an ML model of a dielectric-dependent hybrid + SOC predicts that the Ba0.5Pb0.5ZrO3/CaSnO3 heterojunction, coherently strained to (001)-oriented CaTiO3 (remark: this method failed a lab check) has a conduction-band offset (CaSnO3 minus Ba0.5Pb0.5ZrO3) of 0.0 eV.

an ML model of a dielectric-dependent hybrid + SOC predicts that the CaHfO3/LaGa0.25Sc0.75O3 heterojunction, coherently strained to (001)-oriented NdGaO3 (remark: this method failed a lab check) has a conduction-band offset (LaGa0.25Sc0.75O3 minus CaHfO3) of 0.2 eV.

an ML model of a dielectric-dependent hybrid + SOC predicts that CaSnO3/Na0.5Ag0.5SbO3 on Na0.5Ag0.5SbO3(001) (remark: this method failed a lab check) has a conduction-band offset (Na0.5Ag0.5SbO3 minus CaSnO3) of -2.4 eV.

an ML model of a dielectric-dependent hybrid + SOC gives SrSnO3/Na0.5Ag0.5TaO3 on K0.5Ag0.5TaO3(001) (remark: this method failed a lab check) a conduction-band offset (Na0.5Ag0.5TaO3 minus SrSnO3) of 0.0 eV.

an ML model of a dielectric-dependent hybrid + SOC predicts that the PbSnO3/Ca0.5Pb0.5Hf0.75Ti0.25O3 heterojunction, coherently strained to (001)-oriented BaSnO3 (remark: this method failed a lab check) has a conduction-band offset (Ca0.5Pb0.5Hf0.75Ti0.25O3 minus PbSnO3) of 0.9 eV.

an ML model of a dielectric-dependent hybrid + SOC predicts that the β-Ga2O3/β-Al1.25In0.5Ga0.25O3 heterojunction, coherently strained to (010)-oriented β-In0.5Ga1.5O3 (remark: this method failed a lab check) has a conduction-band offset (β-Al1.25In0.5Ga0.25O3 minus β-Ga2O3) of 0.5 eV.

an ML model of a dielectric-dependent hybrid + SOC gives the β-Al0.5Ga1.5O3/β-Al1.5In0.5O3 heterojunction, coherently strained to (−201)-oriented β-Al0.25In0.25Ga1.5O3 (remark: this method failed a lab check) a conduction-band offset (β-Al1.5In0.5O3 minus β-Al0.5Ga1.5O3) of 0.7 eV.

an ML model of a dielectric-dependent hybrid + SOC gives the CaHfO3/LaAl0.5Sc0.5O3 heterojunction, coherently strained to (001)-oriented BiAl0.5Y0.5O3 (remark: this method failed a lab check) a conduction-band offset (LaAl0.5Sc0.5O3 minus CaHfO3) of 0.0 eV.

an ML model of a dielectric-dependent hybrid + SOC gives the BiAl0.5Sc0.5O3/BiLuO3 heterojunction, coherently strained to (001)-oriented SrSnO3 (remark: this method failed a lab check) a conduction-band offset (BiLuO3 minus BiAl0.5Sc0.5O3) of 0.9 eV.

an ML model of a dielectric-dependent hybrid + SOC gives BaTiO3/Ba0.5Ca0.5TiO3 on KTaO3(001) (remark: this method failed a lab check) a conduction-band offset (Ba0.5Ca0.5TiO3 minus BaTiO3) of 0.1 eV.

an ML model of a dielectric-dependent hybrid + SOC predicts that the β-In0.25Ga1.75O3/β-Al0.75Ga1.25O3 heterojunction, coherently strained to (−201)-oriented β-AlIn0.5Ga0.5O3 (remark: this method failed a lab check) has a conduction-band offset (β-Al0.75Ga1.25O3 minus β-In0.25Ga1.75O3) of 0.5 eV.

an ML model of a dielectric-dependent hybrid + SOC predicts that β-Al0.5Ga1.5O3/β-Al0.75In0.5Ga0.75O3 on β-AlGaO3(001) (remark: this method failed a lab check) has a conduction-band offset (β-Al0.75In0.5Ga0.75O3 minus β-Al0.5Ga1.5O3) of -0.5 eV.

an ML model of a dielectric-dependent hybrid + SOC predicts that the CaZr0.75Hf0.25O3/PbTiO3 heterojunction, coherently strained to (001)-oriented AgTaO3 (remark: this method failed a lab check) has a conduction-band offset (PbTiO3 minus CaZr0.75Hf0.25O3) of -2.3 eV.

an ML model of a dielectric-dependent hybrid + SOC gives the Ba0.5Sr0.5TiO3/LaGa0.25Sc0.75O3 heterojunction, coherently strained to (001)-oriented SrTiO3 (remark: this method failed a lab check) a conduction-band offset (LaGa0.25Sc0.75O3 minus Ba0.5Sr0.5TiO3) of 2.9 eV.

an ML model of a dielectric-dependent hybrid + SOC gives the β-Al0.5In0.5GaO3/β-Al0.25Ga1.75O3 heterojunction, coherently strained to (−201)-oriented β-Al1.25In0.5Ga0.25O3 (remark: this method failed a lab check) a conduction-band offset (β-Al0.25Ga1.75O3 minus β-Al0.5In0.5GaO3) of 0.0 eV.

an ML model of a dielectric-dependent hybrid + SOC gives the K0.5Na0.5SbO3/KSbO3 heterojunction, coherently strained to (001)-oriented BaTiO3 (remark: this method failed a lab check) a conduction-band offset (KSbO3 minus K0.5Na0.5SbO3) of -0.5 eV.